Task: estimate the ML-r2SCAN+rVV10 result for 1L-MoSe$_2$ on a ZrSiS electrode.
Answer: unrelaxed W$_{sep}$ 0.30 J/m2

Task: estimate the ML-r2SCAN+rVV10 result for 1L-MoS$_2$ on a RhTe$_2$ electrode.
Answer: unrelaxed W$_{sep}$ 0.31 J/m2

Q: What does ML-r2SCAN+rVV10 give for 1L-ZrNCl on a VTe$_2$ electrode?
A: The unrelaxed W$_{sep}$ is 0.24 J/m2.

Q: What does ML-r2SCAN+rVV10 give for 1L-Bi$_2$Te$_3$ on a Pd(111) electrode?
A: The unrelaxed W$_{sep}$ is 1.86 J/m2.

Q: What does ML-r2SCAN+rVV10 give for 1L-GeSe on a HfSiS electrode?
A: The unrelaxed W$_{sep}$ is 0.36 J/m2.

Q: What does ML-r2SCAN+rVV10 give for 1L-phosphorene on a VTe$_2$ electrode?
A: The unrelaxed W$_{sep}$ is 0.30 J/m2.

Q: What does ML-r2SCAN+rVV10 give for 1L-phosphorene on a Ti(0001) electrode?
A: The unrelaxed W$_{sep}$ is 5.78 J/m2.

Q: What does ML-r2SCAN+rVV10 give for 1L-HfS$_2$ on a Ta$_2$Se electrode?
A: The unrelaxed W$_{sep}$ is 0.38 J/m2.